Calculated results with some random noise added

ZrO2 (zirconia) in P21/c, interstitial manganese diffusion, monoclinic, charge state +2, unpaired electrons: 3 / approximate r2SCAN (remark: If the spin changes on the way, to 5 unpaired electrons, the barrier in r2SCAN could be as low as 2.84 eV; If the spin changes on the way, to 5 unpaired electrons, the barrier in HSE06 could be as low as 2.46 eV) / migration energy barrier along the [1 0 1] direction: 3.1 eV
corundum (alumina), yttrium–nitrogen complex (Y_Al–N_O) / approximate HSE06 / binding energy (N_O^{-} + Y_Al^{0} -> (N_O-Y_Al)^{-}, energy released on pairing): -0.23 eV
GaN (gallium nitride) in P63mc, interstitial nickel diffusion, wurtzite, charge state +2, unpaired electrons: 2 / approximate HSE06 / migration energy barrier Em parallel to the (0 0 1) plane: 1.67 eV
HfZrO4 (HZO) in Pc, vacancy–aluminum complex (Va_O–Al_Zr), ordered alloy structure / approximate HSE06 / (-/3-) thermodynamic transition level above the valence band edge: 5.83 eV